## cubic Ac₂PbSe [Im3̄, #204]
ML-r²SCAN+rVV10 results
plasma frequency: 1.11 eV

## orthorhombic Ti₂MoGe₃ [Pnma, #62]
ML-r2SCAN results
plasma frequency: 2.16 eV